ML-r2SCAN+rVV10 gives the (121) surface of TlCuAl2S4 in I-4 a specific surface energy of 0.61 J m⁻².
ML-DFT-r2SCAN predicts that MgInN in P2221 has a G-modulus of 45.6 GPa.
ML-r2SCAN with HSE06 band edges gives interstitial O in CuSiO3 in C2/c (remark: further charges may be stable) a (0/1+) defect level above the top of the valence band of 0.96 eV.
ML-DFT (LDA) predicts that the (303̄1) face of Pt-Hf compound PtHf₂ in P6/mmm has a work function φ of 4.10 eV.
ML-r2SCAN+rVV10 gives the In (101)/single-layer ZrS₃ junction a work per unit area to rigidly separate the interface of 0.41 J m⁻².
ML-DFT-r2SCAN gives Ca4CrGa6Ir8Au8 in Cmce a plasma frequency of 2.49 eV.
ML-r2SCAN+rVV10 predicts that the Au (100)/single-layer PbI₂ junction has a work per unit area to rigidly separate the interface of 0.44 J m⁻².
ML-DFT-r2SCAN gives Cu in Rh at 800 K a free energy of grain boundary segregation of -0.24 eV.
ML-DFT-r2SCAN gives the Co-Ru compound Co₂Ru₃ in R3̄m a plasma frequency of 5.77 eV.
ML-DFT-r2SCAN predicts that CaYCuAs₂ (calcium yttrium copper arsenide) in P6₃mc has a plasma frequency of 0.78 eV.
ML-r2SCAN+rVV10 gives NaSeO₃ in C2/m an effective mass of electrons of 1.51 m_0.
ML-r2SCAN with HSE06's shift predicts that melt-quenched amorphous Se₀.₄₂Ge₀.₃₂Te₀.₂As₀.₀₆ (remark: a learned potential made the glass; this method failed a lab check) has an estimated E_Tauc of 0.97 eV.
ML-DFT-PBEsol predicts that the Ca-Mg-Ir compound CaMg₈Ir₄ in I4/mmm has a bulk resistivity at room temperature of 19.2 micro-ohm cm.
ML-r2SCAN+rVV10 predicts that Al4In8S15 in P4/m has an estimated band gap of 1.27 eV.
ML-DFT-r2SCAN gives LaSb₃Se₆ in P2₁/m a bulk elastic modulus of 24.5 GPa.
ML-r2SCAN+rVV10 with HSE06 band edges gives a MoSi₂ (101)/WO₃ (001) stack, fit 2 (remark: this method failed a lab check) a Schottky barrier to the conduction band of -0.75 eV.